These calculated values have been blurred a little, so none is exact

crystal & system & theory & remark & transition level above valence band (+4/+2) [eV] \\
\hline
monoclinic HfO2 & complex formed by a sulfur substitutional on oxygen and a tungsten substitutional on hafnium & approximate HSE06 hybrid DFT & a level of S_O–W_Hf may be missing & 1.56 \\